Machine-learning estimates, not calculations

- monoclinic HfO2 (P21/c), Cd on Hf's site next to Ti on Hf's site: ML-estimated DFT-HSE06 (remark: shallow levels aren't counted) E(2-/3-) - E_VBM 4.31 eV
- GaN, pair made of a substitutional S impurity at the N site and a substitutional Na impurity at the Ga site (SN–NaGa): ML-estimated DFT-HSE06 (remark: shallow levels aren't counted) E(1+/0) - E_VBM 0.38 eV
- HfZrO4 (Pc), Zn on Zr's site next to interstitial K, an ordered alloy: ML-predicted DFT-HSE06 (remark: shallow levels aren't counted) E(1+/0) - E_VBM 0.94 eV
- AlN, pair made of interstitial Co and a substitutional Sc impurity at the Al site (Co_{i}–Sc_{Al}): surrogate DFT-HSE06 (remark: shallow levels aren't counted) E(1+/0) - E_VBM 4.32 eV